# ML estimates for materials that may not exist (not first-principles results)

ML-RPBE gives a (201) slab of Mg₂Pd₂Au (P4/mbm) a RPBE E_ad(CH₃) of 1.02 eV.
ML-r2SCAN meta-GGA predicts that the (100) surface of TiVP (Pnma) has a work function Φ of 4.09 eV.
ML-r²SCAN+U predicts that Li₂RbMgCl₈ (P1̄) has an estimated bandgap energy of 1.16 eV.
ML-r²SCAN with HSE06 band edges gives NiGa on 6H-SiC(0001) (remark: this method failed a lab check) an n-type Schottky barrier of 1.12 eV.
ML-r²SCAN+rVV10 with HSE06 band edges gives monolayer WSSe (Se side down) on a Cu₃Au(111) electrode (remark: this method failed a lab check) an n-type Schottky barrier of 0.91 eV.
ML-r2SCAN meta-GGA gives Mg₃MoP₄ (Pmn2₁) an isotopically pure average lattice thermal conductivity at 300 K (r2SCAN, BTE) of 13.7 W/(m·K).
ML-r²SCAN+rVV10 predicts that amorphous Si80Al18P2 oxide (remark: a learned potential made the glass) has a gravimetric density of 2.29 g/cm3.
an ML model of a learned potential predicts that SiO₂-Y₂O₃-Al₂O₃ glass (molar ratio 83.7:9.3:7) has a specific mass of 2.70 g/cm3.